ML estimates for possibly hypothetical materials (not first-principles results).

ML-r2SCAN gives an amorphous SiO2–HfO2 dielectric stack incorporating a layer of Al–Rb–O with cation fractions of 50% Al and 50% Rb (remark: a learned potential made the glass; this method failed a lab check; the HfO2 is largely crystalline) a Vth change of -1.023 V. ML-r2SCAN gives the (001) surface of Ta3V9Sn4N8 (P4/nmm) a specific surface energy of 0.25 J m-2. ML-r2SCAN predicts that V5Ge3B (P6_3/mcm) has a shear modulus G of 128 GPa. ML-r2SCAN+rVV10 predicts that amorphous Ti78Sc22 oxynitride with 35% N (remark: a learned potential made the glass) has a Young's modulus (Y) of 155 GPa. ML-r2SCAN predicts that Rb2Sr(SeO3)2 (R-3m) (temperature: 300) has a Tr(κ_L)/3 of the isotopically pure material at 300 K (BTE, r2SCAN functional) of 1.08 W/(m K). ML-r2SCAN+rVV10 gives tetragonal Ag2BaGeS4(001) on hexagonal BeO(10-10) (remark: this method failed a lab check) a work of separation W_sep of 0.48 J m-2. ML-HSE06 predicts that amorphous Te-Mg-O (cation ratio Te:Mg = 71:29) (remark: a learned potential made the glass) has an estimated band gap including tail states of 3.52 eV. ML-r2SCAN predicts that Gd4AuInC2 (P-6m2) has a shear modulus G of 36.6 GPa. an ML model of a learned potential gives amorphous S-Ge-Ga (30 at.% Ge and 14 at.% Ga, balance S) a density ρ of 3.39 g/cc. ML-r2SCAN predicts that TiBiSb (P6_3/mcm) has an average linear thermal expansion coefficient at 300 K of 13.0 ppm/K. ML-r2SCAN predicts that amorphous Co56B34Zr6Nb4 (remark: a learned potential made the glass; the modulus is about 15% above a fully relaxed glass's) has a Young's modulus (Y) of 208 GPa. an ML model of the study of adsorption in HSE06 (starting from r2SCAN's structures) predicts that the Pd5AuIn6(100) surface (Cmmm) has an E_ad of S using HSE06 of -0.62 eV. ML-r2SCAN+rVV10 with HSE06 band edges gives P63/mmc Mo2GaC(0001) on P42/nmc HfO2(101) (remark: this method failed a lab check) a Schottky barrier to the conduction band of 2.23 eV. ML-r2SCAN+rVV10 predicts that LiScS2 (R-3m) has a shear modulus G of 41.1 GPa. ML-r2SCAN gives FeCo7Cu3Ge5 (R3m) a plasma energy ħω_p (r2SCAN) of 4.10 eV. ML-r2SCAN+rVV10 predicts that monolayer SnO on graphite has an unrelaxed separation energy per unit area of 0.22 J m-2. ML-r2SCAN predicts that the La3Ir4Si4(011) surface (Immm) has a specific surface energy of 1.44 J m-2. ML-r2SCAN with HSE06 band edges gives Dy(i) in CsDyO2 (R-3m) (at the chemical potential limit most favorable to the defect) (remark: further charges may be stable) a defect formation energy E^f for a mid-gap Fermi level of 3.88 eV. ML-r2SCAN predicts that Nb8AlC4 (C2/m) has a ρ(300 K) of 79 μΩ·cm. ML-r2SCAN+rVV10 gives CdB2S2 (P-3m1) a bulk elastic modulus of 71 GPa. ML-DD-RSH-CAM predicts that H(i) in Ga4Sb3P (P-43m) (remark: further charges may be stable) has a charge-state transition level (+1/0) referenced to the VBM of 0.52 eV. ML-r2SCAN predicts that AuGaO3 (Pm-3m) has a clamped-ion dielectric permittivity ε(∞) of 6.92. ML-r2SCAN+rVV10 gives the Mg3Zn6CdHg2Te12(001) surface (P-1) (from the bulk band edges) a VBM depth below vacuum of 5.46 eV. ML-r2SCAN predicts that Al2O3 covered by crystalline NbZr, interfacial oxygen 4.5 nm⁻² (remark: a learned potential made the glass; this method failed a lab check) has a WF_eff of 3.69 eV. ML-HSE06 gives O3Ta2 (P-42_1m) an estimated E_gap of 0.06 eV. ML-r2SCAN predicts that Al2O3 covered by Nb3Ru, interfacial oxygen 7 nm⁻² (remark: a learned potential made the glass; this method failed a lab check) has a WF_eff of 4.50 eV. ML-r2SCAN+rVV10 gives amorphous Hf79Si13Al8 oxide (remark: a learned potential made the glass) a formation energy per atom (E_form) of -3.59 eV atom⁻¹. ML-r2SCAN predicts that rubidium cadmium bromide (RbCdBr3) (Pnma) has an estimated E_gap of 3.45 eV. ML-r2SCAN predicts that K5Na2LiSi8 (R3) has an E_form of -0.13 eV atom⁻¹. ML-r2SCAN+rVV10 gives B2 TbZn(110) on hexagonal AuSn(0001) (remark: this method failed a lab check) a work of separation W_sep of 2.65 J m-2. ML-r2SCAN+rVV10 predicts that amorphous In-Sn-Si-O (cation ratio In:Sn:Si = 76:13:11) (remark: a learned potential made the glass) has a Young's modulus (Y) of 105 GPa. ML-r2SCAN+rVV10 predicts that the NaNdI4(100) surface (P2/c) has a specific surface energy of 0.16 J m-2.